Estimates, from a fitted model

# ML-estimated c lattice parameter [nm]; ML-estimated highest Γ-point phonon frequency [cm⁻¹]; ML-estimated energy of formation [eV per atom]
MnPN [P-62m] | 0.4981 771 -0.44
TiGa2Si2 [P-3m1] | 1.019 405 -0.36
Fe2AlP3O12 [P63/m] | 1.009 1251 -2.44
W5Al3 [I4/mcm] | 0.683 427 -0.09
La<sub>2</sub>Si<sub>2</sub>Pt<sub>5</sub> [R-3m, No. 166] | 1.013 332 -1.11
BaNiB<sub>3</sub> [I4mm, No. 107] | 1.009 836 -0.30
Sr<sub>2.5</sub>Ca<sub>0.5</sub>SmRhO<sub>6</sub> [R-3c, No. 167] | 1.178 632 -2.84
AlTa4S8 [P63/mmc] | 1.343 494 -1.23